Surrogate-model predictions

a-Ge0.7Ga0.3; ML-r²SCAN (remark: a learned potential made the glass); static dielectric constant 20.8
a-N0.5H0.26B0.24 (2.109 g/cm3); ML-r²SCAN (remark: a learned potential made the glass); static dielectric constant 5.50
amorphous Hf47Ti29Zr24 oxide; ML-r²SCAN (remark: a learned potential made the glass); static dielectric constant 22.7
amorphous Sn33In30Ga26Al11 oxide; ML-r²SCAN (remark: a learned potential made the glass); static dielectric constant 13.8
amorphous Si41B30La29 oxide; ML-r²SCAN (remark: a learned potential made the glass); static dielectric constant 9.4
amorphous Sn53Nb24Zn20In3 oxide; ML-r²SCAN (remark: a learned potential made the glass); static dielectric constant 16.5
a-Ge58Ta42 (2.505 g/cm3); ML-r²SCAN (remark: a learned potential made the glass); static dielectric constant 19.5
a-Zn0.63La0.24Hf0.13O1.25; ML-r²SCAN (remark: a learned potential made the glass); static dielectric constant 17.8
a-Sc0.78Ta0.22O1.72; ML-r²SCAN (remark: a learned potential made the glass); static dielectric constant 21.2
a-Ge13Se51W36; ML-r²SCAN (remark: a learned potential made the glass); static dielectric constant 14.6
amorphous Si23Te45S32; ML-r²SCAN (remark: a learned potential made the glass); static dielectric constant 10.8
a-Si0.75B0.1Ge0.1Mg0.05OxNy (N/(N+O) = 0.6); ML-r²SCAN (remark: a learned potential made the glass); static dielectric constant 7.08